At the ML-r2SCAN meta-GGA level, monoclinic Ti7Bi3Pt7Au3 (C2/m) shows a predicted band-gap energy of 0.0 eV. At the ML-HSE06 hybrid DFT level, monoclinic Rb2LiPaSe4 (P2/m) shows a predicted band-gap energy of 2.2 eV. According to ML-r2SCAN meta-GGA, a dilute Rh dopant in hexagonal Ti (titanium) (P6_3/mmc) has a dissolution energy from the elemental solute of -0.9 eV. According to ML-HSE06+SOC, Al0.625Ga0.375N/In0.125Al0.875N on GaN(0001) (remark: this method failed a lab check) has a barrier height for electrons going from Al0.625Ga0.375N to In0.125Al0.875N of -0.1 eV.